These calculated values have been blurred a little, so none is exact

α-Al2O3 in R-3c, Ga on Al's site next to interstitial O / approximate HSE06 (remark: the host may rearrange around Ga_Al–O_i(+2)) / binding energy (positive if they attract) (Ga_Al(+1) + O_i(+1) → Ga_Al–O_i(+2)) 0.4 eV